# Learned estimates of DFT results

* Rh(111)/phosphorene monolayer junction: ML-r2SCAN+rVV10 with HSE06 band edges (remark: this method failed a lab check) electron barrier 0.48 eV
* Mo(111)/HfSe2 monolayer junction: ML-r2SCAN+rVV10 with HSE06 band edges (remark: this method failed a lab check) electron barrier 0.21 eV
* In(001)/GeSe monolayer junction: ML-r2SCAN+rVV10 with HSE06 band edges (remark: this method failed a lab check) electron barrier 0.75 eV
* monolayer Bi2Se3 on Pd(100): ML-r2SCAN+rVV10 with HSE06 band edges (remark: this method failed a lab check) electron barrier -0.47 eV
* Ti(10-11)/α-In2Se3 monolayer (tetrahedral In down) junction: ML-r2SCAN+rVV10 with HSE06 band edges (remark: this method failed a lab check) electron barrier 0.44 eV
* Mo(100)/MoS2 monolayer junction: ML-r2SCAN+rVV10 with HSE06 band edges (remark: this method failed a lab check) electron barrier 0.79 eV
* Co(10-10)/PtS2 monolayer junction: ML-r2SCAN+rVV10 with HSE06 band edges (remark: this method failed a lab check) electron barrier 1.31 eV
* Mo(100)/WSSe monolayer (Se side down) junction: ML-r2SCAN+rVV10 with HSE06 band edges (remark: this method failed a lab check) electron barrier 0.78 eV
* HfSiS/ZrNCl monolayer junction: ML-r2SCAN+rVV10 with HSE06 band edges (remark: this method failed a lab check) electron barrier 0.30 eV
* Zn(0001)/ZrSe2 monolayer junction: ML-r2SCAN+rVV10 with HSE06 band edges (remark: this method failed a lab check) electron barrier 0.25 eV
* Hf(0001)/HfSe2 monolayer junction: ML-r2SCAN+rVV10 with HSE06 band edges (remark: this method failed a lab check) electron barrier 0.22 eV
* monolayer PtS2 on Fe(100): ML-r2SCAN+rVV10 with HSE06 band edges (remark: this method failed a lab check) electron barrier 1.48 eV
* Ti2CCl2/MoTe2 monolayer junction: ML-r2SCAN+rVV10 with HSE06 band edges (remark: this method failed a lab check) electron barrier 0.96 eV
* Cu3Au(111)/SnS monolayer junction: ML-r2SCAN+rVV10 with HSE06 band edges (remark: this method failed a lab check) electron barrier 1.00 eV
* Y(0001)/GaTe monolayer junction: ML-r2SCAN+rVV10 with HSE06 band edges (remark: this method failed a lab check) electron barrier 1.00 eV
* NbS2/BiOI monolayer junction: ML-r2SCAN+rVV10 with HSE06 band edges (remark: this method failed a lab check) electron barrier 1.31 eV
* W(110)/PbI2 monolayer junction: ML-r2SCAN+rVV10 with HSE06 band edges (remark: this method failed a lab check) electron barrier 1.06 eV
* VN(100)/HfS2 monolayer junction: ML-r2SCAN+rVV10 with HSE06 band edges (remark: this method failed a lab check) electron barrier 0.26 eV
* Pt(110)/Bi2Te3 monolayer junction: ML-r2SCAN+rVV10 with HSE06 band edges (remark: this method failed a lab check) electron barrier -0.45 eV
* VN(100)/BiOCl monolayer junction: ML-r2SCAN+rVV10 with HSE06 band edges (remark: this method failed a lab check) electron barrier -0.39 eV
* V(110)/phosphorene monolayer junction: ML-r2SCAN+rVV10 with HSE06 band edges (remark: this method failed a lab check) electron barrier 0.71 eV
* ZrSiS/PbI2 monolayer junction: ML-r2SCAN+rVV10 with HSE06 band edges (remark: this method failed a lab check) electron barrier 0.59 eV
* RhTe2/WSi2N4 monolayer junction: ML-r2SCAN+rVV10 with HSE06 band edges (remark: this method failed a lab check) electron barrier 2.03 eV
* PdTe2/BiOBr monolayer junction: ML-r2SCAN+rVV10 with HSE06 band edges (remark: this method failed a lab check) electron barrier -0.07 eV
* Pt(111)/Bi2Te3 monolayer junction: ML-r2SCAN+rVV10 with HSE06 band edges (remark: this method failed a lab check) electron barrier -0.46 eV
* monolayer WSSe (S side down) on Ru(10-10): ML-r2SCAN+rVV10 with HSE06 band edges (remark: this method failed a lab check) electron barrier 0.71 eV
* Cu(100)/WS2 monolayer junction: ML-r2SCAN+rVV10 with HSE06 band edges (remark: this method failed a lab check) electron barrier 0.64 eV
* PdBi2/α-In2Se3 monolayer (octahedral In down) junction: ML-r2SCAN+rVV10 with HSE06 band edges (remark: this method failed a lab check) electron barrier -0.50 eV
* Hf(10-10)/GaSe monolayer junction: ML-r2SCAN+rVV10 with HSE06 band edges (remark: this method failed a lab check) electron barrier 1.77 eV
* PdBi2/PtTe2 monolayer junction: ML-r2SCAN+rVV10 with HSE06 band edges (remark: this method failed a lab check) electron barrier 0.54 eV
* Sn(100)/PtSe2 monolayer junction: ML-r2SCAN+rVV10 with HSE06 band edges (remark: this method failed a lab check) electron barrier 0.71 eV
* monolayer MoS2 on VN(100): ML-r2SCAN+rVV10 with HSE06 band edges (remark: this method failed a lab check) electron barrier 0.22 eV